Approximate values: calculated results with some random noise added.

Using approximate HSE, we find that the Eb (isolated defects minus complex) for neutral defects for Sn on the Ga site next to Zn on the Ga site in GaN (gallium(III) nitride) is about 2.92 eV.
The approximate r²SCAN per-defect segregation energy for the Mo Σ5(310) GB with two C interstitials (sites 1 and 3) is -1.55 eV.
Using approximate HSE, we find that the transition level (0/-2) below Ec for the H interstitial next to the N interstitial in monoclinic hafnium dioxide (remark: H_i–N_i(-2) can rearrange into a lower defect; the host may rearrange around H_i–N_i(-2); H_i–N_i can rearrange into a lower defect) is 2.40 eV.
For the Mg0.1875Zn0.8125O/Cd0.0625Zn0.9375O heterojunction, pseudomorphic on Cd0.0625Zn0.9375O(0001) (remark: this method failed a lab check: barrier for holes), approximate HSE06 with spin–orbit coupling gives the valence band discontinuity ΔEv (positive if higher in the first layer) as about -0.16 eV.
Approximate r²SCAN | Se in place of Ge at the interface of GaAs on Ge(001) (1.55×10¹⁴ per cm²) | E_seg (from bulk Ge) | -0.3 eV
With exchange and correlation described by approximate r²SCAN, the relative energy (substituting for Ga in atomic layer 3 of GaAs, vs. main interface site) for interfacial Ge occupying Ga or In lattice sites in the In0.25Ga0.75As/GaAs(001) heterostructure (1.56·10¹⁴ at./cm²) is about 0.02 eV.
For Al on the Si site next to the O interstitial in beta-silicon nitride, the Eb (isolated defects minus complex) for Al_Si⁰ + O_i⁰ → (Al_Si-O_i)⁰ expected from approximate PBE0 is 0.9 eV.
For the Arrhenius activation energy for diffusion of vacancy-assisted diffusion of substitutional Al on Ta sites in bcc tantalum metal (Im-3m, cubic), approximate r²SCAN yields about 4.40 eV.
If approximate HSE is used for Pd hopping between interstitial positions in rhombohedral lithium tantalate (R3c, rhombohedral, q = +2, unpaired electrons: 2) (remark: If the spin changes on the way, to 0 unpaired electrons, the barrier in r2SCAN could be as low as 1.75 eV; If the spin changes on the way, to 0 unpaired electrons, the barrier in HSE06 could be as low as 1.71 eV), the resulting E_mig for 3D diffusion is 2.1 eV.
Applied to Hf on the Al site next to the O vacancy in α-aluminium oxide, approximate PBE0 gives the Eb (isolated defects minus complex) for Hf_Al⁺¹ + V_O⁺² → (Hf_Al-V_O)⁺³ as about -1.22 eV.
In this work, the Eb (isolated defects minus complex) for Si_Ge⁰ + H_i⁻¹ → (Si_Ge-H_i)⁻¹ for Si on the Ge site next to the H interstitial in α-quartz germanium oxide (remark: the host may rearrange around Si_Ge–H_i(-1); the host may rearrange around H_i(-1)) at the approximate r²SCAN level is about 0.3 eV.
For Be on Ga's site next to Li on Ga's site in wurtzite GaN (P63mc) (remark: the host may rearrange around Be_Ga–Li_Ga(0)), the approximate HSE Eb (isolated defects minus complex) for Be_Ga⁰ + Li_Ga⁰ → (Be_Ga-Li_Ga)⁰ is about 1.35 eV.
Method: approximate r²SCAN; property: metastable double acceptor level (-1/-2) above Ev; structure: B on the Si site next to the H interstitial in low quartz (silicon dioxide) (remark: B_Si–H_i(-2) is lower with its parts further apart; the host may rearrange around B_Si–H_i(-2)); value: 5.62 eV.
With approximate PBE0, the Eb (isolated defects minus complex) for Ca_Al⁰ + Zn_Al⁰ → (Ca_Al-Zn_Al)⁰ for Ca on the Al site next to Zn on the Al site in alpha-aluminium oxide (R-3c, rhombohedral) is 0.70 eV.
Approximate HSE Eb (isolated defects minus complex) for Mg_Ga⁻¹ + Zn_Ga⁻¹ → (Mg_Ga-Zn_Ga)⁻² for Mg on Ga's site next to Zn on Ga's site in zinc-blende GaP (F-43m): -0.27 eV.
